| compound | space group | functional | mean electron effective mass [m_e] |
|---|---|---|---|
| orthorhombic Cu2In2O5 | Pna21 | ML-r2SCAN+U | 0.34 |
| Ca3Co2Si3O12 | C2 | ML-r2SCAN, without spin-orbit coupling, over all directions | 13.4 |
| monoclinic C7HFKIO4 | P21/c | ML-r2SCAN+rVV10 | 5.7 |
| SrSc2S4 | Pnma | ML-r2SCAN, without spin-orbit coupling, over all directions | 0.68 |
| orthorhombic CuGaHfSe3 | Cmcm | ML-r2SCAN+rVV10 | 0.51 |
| orthorhombic KBiUSe3 | Cmcm | ML-r2SCAN+rVV10 | 2.8 |
| Ho2O2Se | P-3m1 | ML-r2SCAN | 0.58 |
| orthorhombic Ca15OsO16 | Cmcm | ML-r2SCAN | 1.96 |
| orthorhombic BaSn2Te3 | Immm | ML-r2SCAN+rVV10 | 0.204 |
| trigonal Sr3NiOs2O9 | P-3m1 | ML-r2SCAN+U | 4.3 |
| trigonal GeThBr6 | P-31m | ML-r2SCAN+U+rVV10 | 5.0 |
| orthorhombic La7YS6N4 | Pccm | ML-r2SCAN+rVV10 | 0.77 |
| orthorhombic NaCuAl2Te4 | Cmcm | ML-r2SCAN+rVV10 | 0.39 |
| orthorhombic Ag2FeBr5 | Immm | ML-r2SCAN+U | 12.7 |
| C12H13CuNO3 | P-1 | ML-r2SCAN+rVV10 | 20.4 |
| triclinic Gd6PdCl10 | P-1 | ML-r2SCAN+rVV10 | 4.9 |
| three-layer Aurivillius La2Bi2Ti3O12 | - | ML-r2SCAN | 0.63 |
| rhombohedral SiGeO3 | R-3 | ML-r2SCAN | 1.27 |
| monoclinic Cs2CeO3 | C2/m | ML-r2SCAN | 32 |
| monoclinic Ca4Co3O10 | P21/c | ML-r2SCAN | 9.6 |
| rhombohedral SrMg2BeN2O | R-3m | ML-r2SCAN+rVV10 | 0.41 |
| triclinic P12H8CdN8Se2 | P-1 | ML-r2SCAN+rVV10 | 2.43 |
| orthorhombic Ba6CeSn2Se4S8 | Pmm2 | ML-r2SCAN+rVV10 | 24.1 |
| triclinic Na7Ho9Si6Bi4O38 | P-1 | ML-r2SCAN | 1.38 |